Estimates for ideal, clean interfaces

Compound	Theory	Remark	Work of separation W_sep [J/m^2]
trigonal SrMg2Sb2(0001) on cubic NaBr(100)	ML-estimated r2SCAN+rVV10	-	0.43
orthorhombic Sr3GeO(010) on monoclinic LuNbO4(010)	ML-estimated r2SCAN+rVV10	-	1.16
Pnma SnS(100) on Pm-3m KMgF3(100)	ML-estimated r2SCAN+rVV10	-	0.33
L-Mg2NF(001) on tetragonal BaO2(001)	ML-estimated r2SCAN+rVV10	-	0.64
monoclinic Pt3Si(110) on trigonal CaMg2Bi2(0001)	ML-estimated r2SCAN+rVV10	this method failed a lab check: work of separation	1.88
hexagonal NbB2(11-20) on B20 PdGa(100)	ML-estimated r2SCAN+rVV10	-	2.7
tetragonal TiAl3(101) on hexagonal LaZn5(10-10)	ML-estimated r2SCAN+rVV10	-	2.76
cubic PbS(100) on rhombohedral NaRhO2(10-14)	ML-estimated r2SCAN+rVV10	-	1.01
hcp Os(10-10) on cubic ThN(100)	ML-estimated r2SCAN+rVV10	-	3.44
rock-salt ThSe(100) on orthorhombic In4Se3(010)	ML-estimated r2SCAN+rVV10	this method failed a lab check: work of separation	0.56
C15 ZrW2(111) on cubic LuMg(110)	ML-estimated r2SCAN+rVV10	-	3.77
C15 YNi2(111) on tetragonal TaMoN(001)	ML-estimated r2SCAN+rVV10	-	2.3
P42/mnm V8N(100) on Pm-3m SrTl(100)	ML-estimated r2SCAN+rVV10	-	2.65
R-3m CuRhO2(10-11) on I-42d MgGeAs2(001)	ML-estimated r2SCAN+rVV10	-	2.13
cubic MgPd(110) on antiperovskite Na3OCl(100)	ML-estimated r2SCAN+rVV10	this method failed a lab check: work of separation	1.31
CuAu(101) coating on VSi-ended A15-type V3Si(001)	ML-estimated r2SCAN+rVV10	this method has passed no lab check, and failed one on pairs that react	3.37
Ta(110) coating on CuAl2-type W2B(101)	ML-estimated r2SCAN+rVV10	this method has passed no lab check, and failed one on pairs that react	5.8
orthorhombic Y4C5(010) on hexagonal PdTe(10-10)	ML-estimated r2SCAN+rVV10	-	1.94
cubic HfW2(110) on rhombohedral LaCuO3(10-14)	ML-estimated r2SCAN+rVV10	-	5.8
chalcopyrite MgGeAs2(001) on triclinic HfZrO4(001) [baddeleyite (001)]	ML-estimated r2SCAN+rVV10	-	1.24
hexagonal La(0001) on rhombohedral MgPSe3(0001)	ML-estimated r2SCAN+rVV10	this method failed a lab check: work of separation	1.71
Pm-3m LaZn(100) on Pnma PtGe(011)	ML-estimated r2SCAN+rVV10	-	2.75
rhombohedral Sb(01-15) on tetragonal Ni3P(101)	ML-estimated r2SCAN+rVV10	-	1.89
Sr(001) coating on fluorite-type SrF2(110)	ML-estimated r2SCAN+rVV10	this method failed a lab check: a work of adhesion's change between two substrates	0.5